Estimated by a model fitted to DFT

compound  functional  remark  interfacial work of separation [J/m^2]
I4<sub>1</sub>md tantalum arsenide (101) with a P6<sub>3</sub>/mmc osmium(10-11) overlayer  ML-estimated r2SCAN+rVV10  -  4.6
Fd-3m SrPd<sub>2</sub>(111) with a C2/m niobium diantimonide (10-1) overlayer  ML-estimated r2SCAN+rVV10  -  1.83
interface between cobalt(0001) and niobium disilicide (11−21)  ML-estimated r2SCAN+rVV10  this method has passed no lab check, and failed one on pairs that react  4.14
P63/mmc CrSb(10-10) on I4/mcm Mo2B(001)  ML-estimated r2SCAN+rVV10  -  3.46
Fm-3m titanium carbide (100) with a R-3m PtCoO<sub>2</sub>(01-12) overlayer  ML-estimated r2SCAN+rVV10  -  1.52
Pmn2<sub>1</sub> Te<sub>2</sub>SO<sub>7</sub>(010) with a Pnnm copper diselenide (101) overlayer  ML-estimated r2SCAN+rVV10  this method failed a lab check: work of separation  0.17
Pnma Pd3B(010) on P63/mmc Ru2B3(10-12)  ML-estimated r2SCAN+rVV10  -  3.42